Note: every value here is a machine-learned estimate of the named method's result; none was calculated or measured. Some random noise has been added.

Question: For a Mg–Sc defect pair (Mg_{Ga}–Sc_{i}) in 3C-gallium monophosphide, what is the binding energy (isolated defects minus complex) for neutral defects in estimated hybrid DFT (HSE06)? Answer: 2.41 eV.
The estimated hybrid DFT (HSE06) data give the pairing energy for neutral defects (positive means attraction) for the boron-oxygen pair (B_i–O_i) in aluminum nitride (AlN) as 4.32 eV.
As for Mn on Ga's site next to Pd on Ga's site in zinc-blende GaSb (F-43m), the association energy for neutral defects (isolated defects minus complex) with estimated hybrid DFT (HSE06) comes out at 0.4 eV.
Property: pairing energy (neutral defects, positive if bound); system: the sodium–boron complex (Na_i–B_Ga) in beta-Ga2O3; estimated hybrid DFT (HSE06) value: 1.6 eV.
Within the estimated hybrid DFT (HSE06) approximation, the binding energy (positive if they attract) (between neutral defects) for aluminum at an interstitial site next to a cerium vacancy in ceria (CeO2) takes the value 6.7 eV.
The table lists the estimated hybrid DFT (HSE06) E_b for neutral pair from neutral constituents (energy released on pairing) for a Ge-on-B substitution next to a Si-on-B substitution in hexagonal BN as 1.9 eV.
Next is the complex formed by C at the O position and Si at the O position in C-type scandium sesquioxide, where estimated hybrid DFT (HSE06) puts the binding energy (positive if they attract) (between neutral defects) at 3.12 eV.
Entry for a complex of C at an interstitial site and Ag at an interstitial site in magnesium oxide (MgO): estimated hybrid DFT (HSE06) association energy for neutral pair from neutral constituents (isolated defects minus complex) = 4.9 eV.
Checked the estimated hybrid DFT (HSE06) binding energy for neutral defects (energy cost of separating the pair) for a nickel–titanium defect pair (Ni_{Ce}–Ti_{Ce}) in ceria (CeO2) and got 0.4 eV.
The estimated hybrid DFT (HSE06) prediction for the binding energy (positive if bound) for neutral pair from neutral constituents of the Mo–F complex (Moᵢ–F_O) in θ-alumina (C2/m, monoclinic) is 0.1 eV.
Note on N-site C paired with B-site Mg in h-BN (P6_3/mmc): binding energy (positive if they attract) (between neutral defects) with estimated hybrid DFT (HSE06) is about 0.3 eV.
Note that the estimated hybrid DFT (HSE06) association energy for neutral pair from neutral constituents (> 0 is attractive) for the (Sb_Se + Sn_Zn) complex in zinc monoselenide is 3.4 eV.
Checked the estimated hybrid DFT (HSE06) binding energy (positive if they attract) (between neutral defects) for the tungsten–copper complex (W_{Sc}–Cu_{i}) in C-type Sc2O3 and got 0.57 eV.
What does estimated hybrid DFT (HSE06) give for the binding energy (positive if they attract) (between neutral defects) of a native O interstitial adjacent to C replacing O in rutile tin dioxide (No. 136)? 3.25 eV.
For Cl on C's site next to Ga on Si's site in 3C-SiC (F-43m), the binding energy Eb (neutral defects, positive if bound) expected from estimated hybrid DFT (HSE06) is 3.8 eV.
